{"compound": "P-3m1 Ge₂Sb₂Te₅(0001) on Fm-3m Cu(100)", "method": "ML-r2SCAN+rVV10", "remark": "this method failed a lab check", "interface separation energy [J/m2]": 1.26}
{"compound": "Fm-3m Ag(100) on Cmc2₁ Sr₂Nb₂O₇(010)", "method": "ML-r2SCAN+rVV10", "remark": "this method failed a lab check", "interface separation energy [J/m2]": 0.65}
{"compound": "Pm-3n Nb3Te(111) on Fm-3m Pd(100)", "method": "ML-r2SCAN+rVV10", "remark": "this method failed a lab check", "interface separation energy [J/m2]": 4.80}
{"compound": "Fd-3m ZnAl₂O₄(110) on P2₁3 RuSi(100)", "method": "ML-r2SCAN+rVV10", "remark": "this method failed a lab check", "interface separation energy [J/m2]": 1.70}
{"compound": "R-3m B13C2(01-12) on Pna21 MgGeN2(100), fit 2", "method": "ML-r2SCAN+rVV10", "remark": "this method failed a lab check", "interface separation energy [J/m2]": 4.12}
{"compound": "P6₃/mmc Al₅C₃N(0001) on F-43m InAs(111)A", "method": "ML-r2SCAN+rVV10", "remark": "this method failed a lab check", "interface separation energy [J/m2]": 0.66}
{"compound": "Fm-3m TiC(100) on P6₃mc AlN(11-20)", "method": "ML-r2SCAN+rVV10", "remark": "this method failed a lab check", "interface separation energy [J/m2]": 1.79}
{"compound": "C2/c Ta₂O₅(100) on F-43m TiNiSn(110), coincidence cell 2", "method": "ML-r2SCAN+rVV10", "remark": "this method failed a lab check", "interface separation energy [J/m2]": 1.60}